Estimated by a model fitted to DFT

crystal & functional & remark & work of separation [J/m²] \\
\hline
TiIr3(100) [Pm-3m]/BaO(100) [Fm-3m] & estimated r²SCAN+rVV10 & this method failed a lab check: work of separation & 2.07 \\
BN(110) [F-43m]/BaSnF6(10-10) [R-3] & estimated r²SCAN+rVV10 & - & 0.91 \\
Nb5Ge3(110) [I4/mcm]/Ga7Te10(01-12) [R32] & estimated r²SCAN+rVV10 & this method failed a lab check: work of separation & 2.41 \\
TiSe2(0001) [P-3m1]/CdS(110) [F-43m] & estimated r²SCAN+rVV10 & this method failed a lab check: work of separation & 0.27 \\
CoSi(110) [P213]/Pd3B(001) [Pnma] & estimated r²SCAN+rVV10 & - & 3.32 \\
Im-3m Li(100) on Pnma IrGe(101) & estimated r²SCAN+rVV10 & - & 2.58 \\
LaZn(111) [Pm-3m]/Mo(111) [Im-3m] & estimated r²SCAN+rVV10 & - & 3.23 \\
NiAs(10-10) [P63/mmc]/Au(110) [Fm-3m] & estimated r²SCAN+rVV10 & - & 1.72 \\
Pnma NiSi(111) on Pm-3m FeRh(110) & estimated r²SCAN+rVV10 & - & 3.76 \\
HoRh(110) [Pm-3m]/Zr2Si(211) [I4/mcm] & estimated r²SCAN+rVV10 & - & 3.04 \\
Mo(110) [Im-3m]/CaGeN2(110) [I-42d] & estimated r²SCAN+rVV10 & this method failed a lab check: work of separation & 2.66 \\
Hf(0001) coating on corundum-type Al2O3(01−12) & estimated r²SCAN+rVV10 & this method failed a lab check: a work of adhesion's change between two substrates & 2.25 \\